crystal; space group; case; functional; remark; E_vac − E_VBM [eV]
CaP2O6; C2/c; (110) surface; ML-r2SCAN; -; 7.43
ScGaAs2; Pmc21; (001) surface; ML-r2SCAN+rVV10; -; 5.30
KYO₂(10-14); R-3m, No. 166; -; ML-r2SCAN; -; 4.03
Be₂₆NiSe₂₇(110); F-43m, No. 216; -; ML-r2SCAN; -; 5.74
Mg₄TeSe₃(101); I-42m, No. 121; -; ML-r2SCAN; -; 6.06
sodium carbonate (Na₂CO₃); P2₁/m, No. 11; (10-1)-oriented surface; ML-r2SCAN; -; 4.79
Ag₂InSbO₆(001); P2/m, No. 10; -; ML-r2SCAN; -; 6.47
AgBrF₅(100); P-1, No. 2; -; ML-r2SCAN; -; 8.29
Mn₅SnO₈(010); P1, No. 1; -; ML-r2SCAN+U+rVV10; -; 4.78
CsBaBr₃(0001); R-3, No. 148; -; ML-r2SCAN; -; 6.46
GeBe₂S₃(010); Cmc2₁, No. 36; -; ML-r2SCAN; -; 5.71
Li₂MgHfTe₄(101); P2/m, No. 10; -; ML-r2SCAN+rVV10; -; 4.91
gallium arsenate (GaAsO₄); I4₁md, No. 109; (100)-oriented surface; ML-r2SCAN+U+rVV10; -; 8.14
Sr₂YPaP₄(203); P2/m, No. 10; -; ML-r2SCAN+rVV10; -; 4.00
GeZn₂O₄(11-23); R-3m, No. 166; -; ML-r2SCAN+rVV10; -; 6.66
ErH₂(BH₄); Pmmn, No. 59; (010)-oriented surface; ML-r2SCAN+rVV10; 4f levels left out; 6.19